Machine-learning estimates, not calculations

R-3m KYS2 (0001) on top of P63/mmc InGaO3 (0001) by estimated r2SCAN+rVV10 → work of separation 0.78 J/m²
Pm-3m NdCd (100) on top of Fd-3m SrPd2 (100) by estimated r2SCAN+rVV10 → work of separation 3.01 J/m²
Pnma Cr3C2(001) on Ima2 Ca2Al2O5(010) by estimated r2SCAN+rVV10 (remark: this method failed a lab check: work of separation) → work of separation 2.14 J/m²
Pm-3m Fe4N (100) on top of P-3m1 Sm2O2Se (01-11) by estimated r2SCAN+rVV10 (remark: this method failed a lab check: work of separation) → work of separation 2.16 J/m²
Im-3m W(111) on Fm-3m TaN(100) by estimated r2SCAN+rVV10 → work of separation 4.07 J/m²
Pnma Ni2Si (001) on top of Pnma ScAlO3 (100) by estimated r2SCAN+rVV10 (remark: this method failed a lab check: work of separation) → work of separation 1.89 J/m²
Cmcm Pd3S (110) on top of Fd-3m LuIr2 (111) by estimated r2SCAN+rVV10 → work of separation 3.81 J/m²
Pm-3n V3Si (110) on top of P42/mnm ZnF2 (110) by estimated r2SCAN+rVV10 (remark: this method failed a lab check: work of separation) → work of separation 1.9 J/m²
Ce(111) on Al2O3(11−20) (corundum structure) by estimated r2SCAN+rVV10 (remark: this method failed a lab check: a work of adhesion's change between two substrates) → work of separation 1.81 J/m²
Im-3m Ta (110) on top of C2/m TaSb2 (10-1) by estimated r2SCAN+rVV10 → work of separation 2.54 J/m²
Fm-3m Au (100) on top of C2/m TaAs2 (20-1) by estimated r2SCAN+rVV10 → work of separation 2.04 J/m²
Pm-3m NiAl (110) on top of P3221 SiO2 (01-11) by estimated r2SCAN+rVV10 (remark: this method failed a lab check: work of separation) → work of separation 1.56 J/m²
Fm-3m LaH2(110) on R-3m HgIn(10-14) by estimated r2SCAN+rVV10 → work of separation 1.48 J/m²
Fddd TiSi2 (001) on top of P-3m1 BaMg2Sb2 (0001) by estimated r2SCAN+rVV10 (remark: this method failed a lab check: work of separation) → work of separation 1.58 J/m²
C2/m Y2Si2O7(110) on R-3m SrNiF6(11-20) by estimated r2SCAN+rVV10 → work of separation 1.18 J/m²
P6322 Ni3N (10-11) on top of Fm-3m KH (100) by estimated r2SCAN+rVV10 (remark: this method failed a lab check: work of separation) → work of separation 1.39 J/m²